# Estimates from a network trained on simulations (not first-principles results)

crystal; space group; method; remark; predicted energy gap [eV]
K3ZnP8; I4/mcm; ML-HSE; -; 2.0
Lu2TeO6 (lutetium tellurate); P-3m1; ML-HSE; -; 4.8
Sr4Be3ZnSi8S24; I4/mcm; ML-DD-r2SCANH with spin-orbit coupling; -; 4.6
LiMgPtZn3; R3m; ML-HSE; -; 0.0
Lu4Zr3O12; P1; ML-HSE; -; 5.9
Ti8CuSb2; C2/m; ML-HSE; -; 0.0
C4H4CuN3O3; Pnma; ML-HSE; -; 2.4
C15H21Br3; R3; ML-HSE; -; 5.2
CuScSe2; I-42d; ML-HSE; -; 2.4
La15HoO24; C2; ML-HSE; 4f levels left out; 5.0
NiRh2O4 (nickel rhodite); P4/nbm; ML-HSE; -; 2.2
MnGeTeO6; P6322; an ML model of an optimally tuned hybrid with spin-orbit coupling; -; 4.0
NaMg2V3CuO9; P21/c; ML-DD-r2SCANH with spin-orbit coupling; -; 2.1
Na2Sr2Si5O13; P-1; ML-HSE; -; 6.3
Be2CrTaN4; P2/m; ML-HSE; -; 1.6
CsAlO2 (caesium aluminate); Fd-3m; ML-HSE06+D3; -; 6.0
K3TcO5; P3121; ML-HSE; -; 3.2
Sb8As4O33; Ima2; ML-HSE; -; 2.8
C12H8MnN10; P-1; ML-HSE; -; 3.0
MgCr14Fe2PtN3; P4/mmm; ML-HSE; -; 0.0
BaCa2Pb6Se9; P-1; ML-HSE; -; 1.7
SrMg3In4HN7; Pnma; ML-HSE; -; 1.7
Ca12Zn2PbAu3; R-3; ML-HSE; -; 0.0
TiGe13H16PtO7; Cc; ML-HSE; -; 2.1
Mg20Mn4SeS3; P4/mmm; ML-HSE; -; 0.0
Hf12Zr3C4N3; C2/m; ML-HSE; -; 0.0
fergusonite holmium orthotantalate; C2/c; ML-HSE; 4f levels left out; 5.8
BeZn4Cd7Se8S4; P-1; ML-G0W0 with spin-orbit coupling; -; 2.3
Ba2W3O10; C2/m; ML-HSE; -; 0.8
Tl4GeS4; Pmna; ML-HSEsol; -; 2.1
Zn2SmNbO6; P21/c; ML-GW (G₀W₀@r2SCAN); 4f levels left out; 5.0
HgSO4; F-43m; ML-HSE; -; 3.7